Machine-learning estimates, not calculations

## P-4m2 AlInP2(112) [zincblende (110)] on Fm-3m Na2Se(110)
surrogate r2SCAN+rVV10 results
ideal work of separation: 0.58 J/m2

## Pm-3m Ba3SnO(100) on P63/mmc NiSb(10-10)
surrogate r2SCAN+rVV10 results
ideal work of separation: 1.55 J/m2

## Pm-3m Ba3SnO(110) on P42/nmc HfO2(001)
surrogate r2SCAN+rVV10 results
remark: this method failed a lab check: work of separation
ideal work of separation: 0.75 J/m2

## zircon-type YVO4 (100) with a cubic Fe (111) overlayer
surrogate r2SCAN+rVV10 results
remark: this method failed a lab check: work of separation
ideal work of separation: 1.6 J/m2